Properties predicted by machine learning for materials that may not exist (not first-principles results)

| formula | space group | system | functional | remark | result |
|---|---|---|---|---|---|
| RhSbS | #198 | (110) surface | an ML model of the study of adsorption in HSE06 (starting from r2SCAN's structures) | - | adsorption energy of CO by HSE06 -1.86 eV |
| amorphous Al39Mg37As24 oxide | - | - | ML-r2SCAN | a learned potential made the glass | predicted gap with tail states 3.63 eV |
| Rb2Mg3Te4 | #21 | (101) surface, from the bulk band edges | ML-r2SCAN+rVV10 | - | ionization energy 4.98 eV |
| amorphous Co-Si-P (37 at.% Si and 11 at.% P, balance Co) | - | - | ML-r2SCAN | a learned potential made the glass | formation energy -0.25 eV/atom |
| EuBiW2O9 | #62 | - | ML-r2SCAN | - | mean electron mass 32 m_e |
| Li2Ru2O7 | #12 | - | ML-r2SCAN | - | mean electron mass 3.9 m_e |
| AlV2Cr2S8 | P2/m | (102) surface | ML-r2SCAN+rVV10 | - | surface energy 0.69 J/m2 |
| film of Pd(001) on rock salt-type NbC(110) | - | - | ML-r2SCAN+rVV10 | this method failed a lab check | work of separation 4.31 J/m² |